Estimates, from a fitted model

For each compound: ML-estimated band gap [electron-volts]; ML-estimated Young modulus [GPa]; ML-estimated melting point [kelvin]
Mg0.5Ni0.5H2 2.0 90 776
Ge0.9Sn0.1O2 4.4 200 1365
GaO4YZn 4.2 170 2020
La1.98Sc0.02GeSe5 1.4 66 1521
Ag5RbSe8Ta2 2.1 21 998
CoMn2O5 1.2 170 1630
Zn0.98Be0.02Se 2.8 77 1717
AlCl6F11N2Sn 3.6 14 290
AuO4P 2.7 44 820
LiAg0.1Cu2.9TiTe4 1.3 42 1087
BaTb0.06Y0.94Si4N7 4.9 270 2288
Br2O5 3.8 28 378
Cmcm SrAgBiS3 1.4 60 1162
As2K3 0.67 23 944
CoS4Sb2 1.1 39 875
Cs4I12PdSn3 1.3 18 757
CuRbS4Tb2 2.0 77 1555
Bi0.26Sb1.74Se2.73S0.27 1.1 38 848
BaCeCuTe3 (Pnma, No. 62) 1.2 47 1420
AgS2Y 2.6 60 1456
IO7Pb2V 2.9 54 1045
KZr2RhS7 1.4 47 1432
HLiO3Pr2 3.5 150 1667
GdRbS3Zn 3.6 49 1506